Properties predicted by machine learning for materials that may not exist

Q: What does ML-r2SCAN+U+rVV10 give for C<sub>3</sub>H<sub>9</sub>F<sub>6</sub>N<sub>3</sub>O<sub>2</sub>Fe<sub>2</sub> (#17)?
A: The Curie-Weiss temperature θ<sub>CW</sub> is -213 K.